Ho0.6Al0.4O1.5 deposited on 4H-SiC by ML-r²SCAN with hybrid band edges (remark: a learned potential made the glass; this method failed a lab check; 4f levels left out) -> conduction band offset (barrier for electrons) 0.52 eV
Ga0.5Si0.5O1.07N0.46 deposited on GaAs by ML-r²SCAN with hybrid band edges, after melting in r²SCAN (remark: this method failed a lab check) -> conduction band offset (barrier for electrons) 1.34 eV
Be2Ho2O5 deposited on ML MoS2 by ML-r²SCAN with hybrid band edges (remark: a learned potential made the glass; this method failed a lab check; 4f levels left out) -> conduction band offset (barrier for electrons) 3.59 eV
BYO3 deposited on Si by ML-r²SCAN with hybrid band edges (remark: a learned potential made the glass; this method failed a lab check) -> conduction band offset (barrier for electrons) 2.28 eV
Ga0.8Sb0.2O1.7 deposited on 4H-SiC by ML-r²SCAN with hybrid band edges (remark: a learned potential made the glass; this method failed a lab check) -> conduction band offset (barrier for electrons) -1.24 eV
Al0.8Ti0.2O1.6 deposited on ML WSe2 by ML-r²SCAN with hybrid band edges (remark: a learned potential made the glass; this method failed a lab check) -> conduction band offset (barrier for electrons) 0.80 eV
Ga0.8Al0.2O1.5 deposited on Ge by ML-r²SCAN with hybrid band edges (remark: a learned potential made the glass; this method failed a lab check) -> conduction band offset (barrier for electrons) 0.65 eV
amorphous Si2Nb2O9 on GaN by ML-r²SCAN with hybrid band edges (remark: a learned potential made the glass; this method failed a lab check) -> conduction band offset (barrier for electrons) 1.34 eV
Y0.9Mg0.1O1.45 deposited on GaN by ML-r²SCAN with hybrid band edges (remark: a learned potential made the glass; this method failed a lab check) -> conduction band offset (barrier for electrons) 1.35 eV
amorphous Ga2O3 on AlGaAs2 by ML-r²SCAN with hybrid band edges (remark: a learned potential made the glass; this method failed a lab check) -> conduction band offset (barrier for electrons) -0.85 eV
MgSiO3 deposited on Si3Ge by ML-r²SCAN with hybrid band edges (remark: a learned potential made the glass; this method failed a lab check) -> conduction band offset (barrier for electrons) 2.53 eV
Tb0.8Ge0.2O1.6 deposited on SiGe by ML-r²SCAN with hybrid band edges (remark: a learned potential made the glass; this method failed a lab check; 4f levels left out) -> conduction band offset (barrier for electrons) 1.89 eV
HfxTi1−xO2 (x = 0.9) deposited on Si by ML-r²SCAN with hybrid band edges (remark: a learned potential made the glass; this method failed a lab check) -> conduction band offset (barrier for electrons) 1.16 eV
Al0.8Ga0.2O1.5 deposited on Ge by ML-r²SCAN with hybrid band edges (remark: a learned potential made the glass; this method failed a lab check) -> conduction band offset (barrier for electrons) 2.05 eV
Sc0.9Dy0.1O1.5 deposited on GaN by ML-r²SCAN with hybrid band edges (remark: a learned potential made the glass; this method failed a lab check; 4f levels left out) -> conduction band offset (barrier for electrons) 1.65 eV
amorphous P2Hf2O7 on GaN by ML-r²SCAN with hybrid band edges (remark: a learned potential made the glass; this method failed a lab check) -> conduction band offset (barrier for electrons) 3.27 eV